A fitted model's guesses

Crystal & Space group & Case & Method & Remark & Result \\
\hline
Ge2SO6 (3 1 0) surface & C2/c, monoclinic & from the bulk band edges & ML-DFT (r2SCAN) & - & ionisation energy 7.72 eV \\
β-Al0.5In0.25Ga1.25O3/β-Al1.5In0.5O3 on β-Al0.5In0.5GaO3(010) & - & - & an ML model of a dielectric-dependent hybrid + spin-orbit coupling & this method failed a lab check & ΔEv (β-Al0.5In0.25Ga1.25O3 relative to β-Al1.5In0.5O3) 0.36 eV \\
Th2CN4 & P-3m1, trigonal & - & ML-DFT (r2SCAN) & - & effective hole mass 1.23 m_0 \\
thorium selenide Th2Se5 & Pbcn, orthorhombic & Al incorporated on the Se sublattice (Al_Se) & ML-DD-RSH-CAM & further charges may be stable & ε(0/-) − Ev 0.37 eV \\
Cr2ZnAl2CaO8 & P1, triclinic & native O interstitial (O_i) & ML-r²SCAN with HSE06 band edges & further charges may be stable & ε(+/0) − Ev 0.83 eV \\
sodium iron tin oxide NaFeSnO4 & Pmc21, orthorhombic & - & ML-DD-r²SCANH with spin-orbit coupling & - & estimated electronic band gap 4.00 eV \\
Ag5O2F & Cm, monoclinic & - & ML-DFT (r2SCAN) & - & G 13.5 GPa \\
Zn2Mn2ScSrF13 & P43, tetragonal & - & ML-r²SCAN+U and HSE06 & - & ε(0) 10.2 \\